Q: What does ML-HSE06, on the structure from r2SCAN+U give for Rb$_2$Ga$_2$ZrMo$_6$O$_{24}$ (P$\bar{1}$)?
A: The ε$_∞$ is 3.09.

Q: What does ML-HSE06 give for Sr$_2$B$_2$PbS$_8$ (P$\bar{1}$)?
A: The ε$_∞$ is 5.38.

Q: What does ML-r2SCAN give for the strontium magnesium uranium oxide Sr2MgUO6 (P2_1/c)?
A: The ε$_∞$ is 3.90.

Task: estimate the ML-HSE06 result for Ca$_2$HfZrF$_{12}$ (Pmn2$_1$).
Answer: ε$_∞$ 2.21

Q: What does ML-r2SCAN and r2SCAN+rVV10 give for CdAlSbSe (R3m)?
A: The ε$_∞$ is 8.2.

Q: What does ML-r2SCAN give for TiZn$_4$TeCl$_4$O$_6$ (Pccn)?
A: The r2SCAN-calculated ε$_{inf}$ is 3.50.

Q: What does ML-r2SCAN and r2SCAN+rVV10 give for CsW(O2)F5 (C2)?
A: The ε$_∞$ is 2.28.

Task: estimate the ML-r2SCAN result for Lu$_3$O$_4$Br (Cmcm).
Answer: r2SCAN-calculated ε$_{inf}$ 3.75

Task: estimate the ML-PBEsol+U result for Mg$_2$NiO$_3$ (Immm).
Answer: ε$_∞$ 4.03

Task: estimate the ML-r2SCAN result for Ba$_4$Zr$_3$O$_{10}$ (I4/mmm).
Answer: ε$_∞$ 4.29

Q: What does ML-r2SCAN give for HgBPS (Pmn2$_1$)?
A: The r2SCAN-calculated ε$_{inf}$ is 10.2.

Task: estimate the ML-r2SCAN result for C$_2$As$_2$TeO$_9$ (P$\bar{1}$).
Answer: ε$_∞$ 3.45